# Predictions of a model fitted to DFT for real and hypothetical materials (not simulated directly)

Q: What does ML-r2SCAN meta-GGA give for V3Cr3CuSb2O15 (P4_2/mnm)?
A: The estimated band gap is 0.15 eV.

Q: What does ML-r2SCAN+U give for a (1 0 2) slab of tetracalcium aluminoferrite (Ca2FeAlO5) (Pmc2_1) (from the bulk band edges)?
A: The ionization potential is 5.03 eV.

Q: What does ML-r2SCAN meta-GGA give for Pt with Tl in solid solution (500 K)?
A: The free energy of segregation to grain boundaries is -0.47 eV.

Task: estimate the ML-r2SCAN+rVV10 result for a film of RuAl(110) on YVO4(100) (remark: this method failed a lab check).
Answer: work of separation 0.99 J/m²

Q: What does an ML model of a dielectric-dependent hybrid with spin–orbit coupling give for the junction between CaxPb1−xTiO3 (x = 0.5) and AgNbO3, strained to Ba0.5Pb0.5TiO3 (001) (remark: this method failed a lab check)?
A: The hole barrier from the first layer into the second is 0.49 eV.

Task: estimate the ML-r2SCANh result for Gd2CdSe4 (Fd-3m).
Answer: formation energy -1.80 eV per atom

Q: What does ML-r2SCAN with HSE06 band edges give for a selenium substitutional on phosphorus in HgP2 (Pna2_1) (growth conditions giving the lowest defect formation energy) (remark: further charges may be stable)?
A: The formation energy with Fermi level in mid gap is 1.02 eV.

Q: What does ML-r2SCAN meta-GGA give for CaAu6Bi2 (P-3m1)?
A: The plasma frequency is 4.57 eV.